Rough figures, taken from calculations and perturbed at random

silicon, C_Si-Cr_i pair by approximate HSE06 => energy lowering upon pairing, C_Si(0) + Cr_i(+1) → C_Si–Cr_i(+1) 0.16 eV
monoclinic ZrO2, calcium replacing a zirconium atom paired with gallium at a zirconium site by approximate HSE06 (remark: the host may rearrange around Ca_Zr–Ga_Zr(-1)) => position of the -1/-3 level above the VBM 1.79 eV